# Properties predicted by machine learning for materials that may not exist (not first-principles results)

Crystal & Functional & Remark & Estimated Tauc gap energy ET [eV] \\
\hline
non-crystalline tantalum lanthanum titanium oxide (Ta₀.₄₉La₀.₃₈Ti₀.₁₃O₂.₀₅₅) & ML-r²SCAN with HSE06's shift & a learned potential made the glass; this method failed a lab check & 4.69 \\
amorphous Al63Si28Y9 oxide & ML-r²SCAN with HSE06's shift & a learned potential made the glass; this method failed a lab check & 6.16 \\
non-crystalline tantalum phosphorus aluminum oxide (Ta₀.₆₆P₀.₂₁Al₀.₁₃O₂.₃₇) & ML-r²SCAN with HSE06's shift & a learned potential made the glass; this method failed a lab check & 4.82 \\
non-crystalline indium tungsten gallium oxide (In₀.₆₇W₀.₁₉Ga₀.₁₄O₁.₇₈₅) & ML-r²SCAN with HSE06's shift & a learned potential made the glass; this method failed a lab check & 3.31 \\
non-crystalline La₃₃Ge₁₀.₄O₂₉.₅N₂₇.₂ & ML-r²SCAN with HSE06's shift & a learned potential made the glass; this method failed a lab check & 2.91 \\
non-crystalline Ca-Y-O (cation ratio Ca:Y = 81:19) & ML-r²SCAN with HSE06's shift & a learned potential made the glass; this method failed a lab check & 4.49 \\
non-crystalline In-Se-As (36 at.% Se and 25 at.% As, balance In) & ML-r²SCAN with HSE06's shift & a learned potential made the glass; this method failed a lab check & 0.76 \\
non-crystalline Zn-Zr-O (cation ratio Zn:Zr = 89:11) & ML-r²SCAN with HSE06's shift & a learned potential made the glass; this method failed a lab check & 2.60 \\
amorphous Sb51Ge7Te42 & ML-r²SCAN with HSE06's shift & a learned potential made the glass; this method failed a lab check & 0.40 \\
non-crystalline hafnium silicon sodium oxide (Hf₀.₆₃Si₀.₂Na₀.₁₇O₁.₇₄₅) & ML-r²SCAN with HSE06's shift & a learned potential made the glass; this method failed a lab check & 5.72 \\
non-crystalline lanthanum strontium zirconium oxide (La₀.₅₂Sr₀.₃₃Zr₀.₁₅O₁.₄₁) & ML-r²SCAN with HSE06's shift & a learned potential made the glass; this method failed a lab check & 4.80 \\
non-crystalline indium tungsten zinc oxide (In₀.₇₁W₀.₂Zn₀.₀₉O₁.₇₅₅) & ML-r²SCAN with HSE06's shift & a learned potential made the glass; this method failed a lab check & 3.22 \\
non-crystalline tantalum zirconium scandium yttrium oxide (Ta₀.₃₁Zr₀.₃Sc₀.₂₅Y₀.₁₄O₁.₉₆) & ML-r²SCAN with HSE06's shift & a learned potential made the glass; this method failed a lab check & 4.96 \\
non-crystalline Ge-As-Se-Al (32 at.% As, 28 at.% Se and 6 at.% Al, balance Ge) & ML-r²SCAN with HSE06's shift & a learned potential made the glass; this method failed a lab check & 0.81 \\
non-crystalline zirconium aluminum hafnium oxide (Zr₀.₅₇Al₀.₃₁Hf₀.₁₂O₁.₈₄₅) & ML-r²SCAN with HSE06's shift & a learned potential made the glass; this method failed a lab check & 5.28 \\
non-crystalline lanthanum strontium phosphorus oxide (La₀.₆₄Sr₀.₂₈P₀.₀₈O₁.₄₄) & ML-r²SCAN with HSE06's shift & a learned potential made the glass; this method failed a lab check & 4.70 \\
non-crystalline Sn-In-Lu-O (cation ratio Sn:In:Lu = 83:8:9) & ML-r²SCAN with HSE06's shift & a learned potential made the glass; this method failed a lab check & 2.34 \\
non-crystalline silicon niobium lanthanum oxide (Si₀.₅₂Nb₀.₃₇La₀.₁₁O₂.₁₃) & ML-r²SCAN with HSE06's shift & a learned potential made the glass; this method failed a lab check & 4.64 \\
non-crystalline Se-Ge-Te (35 at.% Ge and 26 at.% Te, balance Se) & ML-r²SCAN with HSE06's shift & a learned potential made the glass; this method failed a lab check & 0.88 \\
non-crystalline Hf₂₃.₄Zr₁₄.₃O₃₆.₁N₂₆.₂ & ML-r²SCAN with HSE06's shift & a learned potential made the glass; this method failed a lab check & 3.23 \\
non-crystalline Si₃₄.₇Al₅.₂O₂₅.₈N₃₄.₃ & ML-r²SCAN with HSE06's shift & a learned potential made the glass; this method failed a lab check & 5.08 \\
non-crystalline Te-Ge-Sb (29 at.% Ge and 27 at.% Sb, balance Te) & ML-r²SCAN with HSE06's shift & a learned potential made the glass; this method failed a lab check & 0.39 \\
non-crystalline Se-S-Ge (39 at.% S and 17 at.% Ge, balance Se) & ML-r²SCAN with HSE06's shift & a learned potential made the glass; this method failed a lab check & 1.97 \\
non-crystalline Al₄₈.₇O₇.₇N₄₃.₆ & ML-r²SCAN with HSE06's shift & a learned potential made the glass; this method failed a lab check & 3.83 \\
non-crystalline Te-Zr-Al-As (15 at.% Zr, 12 at.% Al and 5 at.% As, balance Te) & ML-r²SCAN with HSE06's shift & a learned potential made the glass; this method failed a lab check & 0.95 \\
non-crystalline S-Ga-Te-Ge (15 at.% Ga, 15 at.% Te and 10 at.% Ge, balance S) & ML-r²SCAN with HSE06's shift & a learned potential made the glass; this method failed a lab check & 1.33 \\
non-crystalline Ga₃₈.₁B₆.₂O₃₄N₂₁.₇ & ML-r²SCAN with HSE06's shift & a learned potential made the glass; this method failed a lab check & 3.07 \\
amorphous Ge79Hf21 oxide & ML-r²SCAN with HSE06's shift & a learned potential made the glass; this method failed a lab check & 4.87 \\
non-crystalline silicon phosphorus yttrium oxide (Si₀.₆₂P₀.₂₅Y₀.₁₃O₂.₀₆) & ML-r²SCAN with HSE06's shift & a learned potential made the glass; this method failed a lab check & 6.99 \\
non-crystalline hafnium silicon lanthanum niobium oxide (Hf₀.₆₅Si₀.₁₄La₀.₁₅Nb₀.₀₆O₁.₉₅₅) & ML-r²SCAN with HSE06's shift & a learned potential made the glass; this method failed a lab check & 4.79 \\
non-crystalline Se-Ge-P-Sb (13 at.% Ge, 12 at.% P and 5 at.% Sb, balance Se) & ML-r²SCAN with HSE06's shift & a learned potential made the glass; this method failed a lab check & 1.62 \\
non-crystalline aluminum zirconium hafnium tungsten oxide (Al₀.₄₃Zr₀.₂₂Hf₀.₁₇W₀.₁₈O₁.₉₆₅) & ML-r²SCAN with HSE06's shift & a learned potential made the glass; this method failed a lab check & 4.31 \\